Formula & Space group & Theory & 633 nm reflectance [%] \\
\hline
Ni4CoGe3 & Cm & ML-r2SCAN & 55.1 \\